{"compound": "K3SrZn3Rh3F21", "space_group": "P2", "method": "ML-DFT (r2SCAN)", "r2SCAN gap without the coupling [eV]": 0.47}
{"compound": "Y2Ni3Sn3AsIr", "space_group": "No. 1", "method": "ML-DFT (r2SCAN)", "elastic constant (C66) [GPa]": 37.1}
{"compound": "CaScMg6", "space_group": "P-6m2", "method": "ML-DFT (r2SCAN)", "bulk over shear modulus": 2.45}
{"compound": "Ag2CdSiTe4", "space_group": "I-42m", "method": "ML-DFT (r2SCAN)", "electron mass (in the ab plane) [m_e]": 0.100}
{"compound": "KAg2CeBr8", "space_group": "No. 2", "method": "ML-r2SCAN+rVV10 shifted to the HSE06 gap", "onset of direct absorption at 10 per μm [eV]": 0.78}
{"compound": "SrMg2Sn2O7", "space_group": "No. 139", "method": "ML-DFT (r2SCAN)", "ionic permittivity": 20.1}
{"compound": "Fe3Ru2Cl3O17", "space_group": "No. 42", "method": "ML-DFT (r2SCAN)", "hydrostatic bulk modulus [GPa]": 60}
{"compound": "Mo4GaAlC2", "space_group": "No. 187", "method": "ML-DFT (r2SCAN)", "permittivity at 633 nm (ε1)": -0.1}
{"compound": "BaSnV2Se8", "space_group": "No. 147", "method": "ML-r2SCAN+rVV10 shifted to the HSE06 gap", "refractive index at 589 nm (across c)": 3.48}
{"compound": "SrCu2ScAl", "space_group": "No. 129", "method": "ML-DFT (r2SCAN)", "absorption of a small sphere in water (700 to 1350 nm) [μm²/μm³]": 5.71}
{"compound": "K2Ca12Se3O10", "space_group": "C2/m", "system": "at 300 K", "method": "ML-r2SCAN+rVV10", "four phonon percent of heat carrying phonons scattering": 10.4}
{"compound": "TaSb2 (001)/Y2Ge2O7 (001) interface", "method": "ML-r2SCAN+rVV10 with HSE06 band edges", "remark": "this method failed a lab check", "hole barrier [eV]": 4.88}
{"compound": "VTi4O12", "space_group": "No. 4", "method": "ML-r2SCAN+U", "Young's modulus [GPa]": 111}
{"compound": "GeSi7", "space_group": "P-43m", "system": "Al on Ge's site, in the growth that favours it most", "method": "ML-r2SCAN with HSE06 band edges", "remark": "further charges may be stable", "formation energy with Fermi level at valence band top (charge 0) [eV]": 1.18}
{"compound": "Mn3Tc5Pb2I18Br12", "space_group": "No. 14", "method": "ML-r2SCAN+U+rVV10 shifted to the HSE06 gap", "efficiency of an ideal solar cell 0.5 μm thick by direct absorption [%]": 20.6}
{"compound": "Ir6Os5Rh4", "space_group": "I4/mmm", "method": "ML-DFT (r2SCAN)", "net moment [μB/atom]": 0.000}